Estimated by a model fitted to DFT

| Formula | Space group | System | Functional | Remark | Result |
|---|---|---|---|---|---|
| wurtzite gallium mononitride | - | scandium-niobium pair (Sc_Ga–Nb_Ga) | ML-DFT-HSE06 | shallow levels aren't counted | (2+/+) defect level above the top of the valence band 2.07 eV |
| HfZrO4 | Pc | Sr on Zr's site next to W on Hf's site, an ordered alloy | ML-predicted DFT-HSE06 | - | pairing energy (Sr_Zr^2- + W_Hf^2+ ⇌ (Sr_Zr–W_Hf)^0, positive = bound) 1.01 eV |
| NiSi | Pnma | Ag migration by the vacancy mechanism, orthorhombic, on Si's site, paired with a vacancy of Si | ML-estimated DFT-r2SCAN | - | migration barrier 1.78 eV |
| InGaZnO4 | P2/m | Mg on Ga's site next to Zr on In's site, an ordered alloy | ML-estimated DFT-HSE06 | - | pairing energy (Mg_Ga^- + Zr_In^+ ⇌ (Mg_Ga–Zr_In)^0, positive = bound) 0.4 eV |